These calculated values have been blurred a little, so none is exact

compound, symmetry, case, method, remark, result
β-Ga2O3, -, Ti_Ga substitution beside S on the O site, approximate HSE06, -, neutral-state association energy -0.11 eV
monoclinic HfO2, -, first-neighbour pair formed by one F atom in place of a host O atom and the La_Hf substitutional defect, approximate HSE06, the host may rearrange around F_O–La_Hf(+2); the host may rearrange around La_Hf(+1), binding energy of the pair in charge state +2 0.2 eV
alpha-quartz SiO2, P3221, nearest-neighbour pair of substitutional As on the Si site and the V_O defect, approximate HSE06, -, binding energy in the neutral charge state 2.24 eV
zinc-blende GaAs, -, Te replacing an As atom beside a Te atom occupying an As site, approximate HSE06, -, binding energy (positive if they attract) (Fermi level at the valence band's top) -0.28 eV
wurtzite GaN, P63mc, In_Ga-Zn_Ga complex, approximate HSE06, -, defect-pair binding energy for In_Ga(0) + Zn_Ga(-1) → In_Ga–Zn_Ga(-1) -0.35 eV
silicon, -, Al on Si's site next to Pt on Si's site, approximate HSE06, -, "binding energy, neutral complex from neutral partners 1.26 eV"
bixbyite Y2O3, -, Ge on Y's site next to N on O's site, approximate HSE06, -, binding energy of the neutral pair 2.93 eV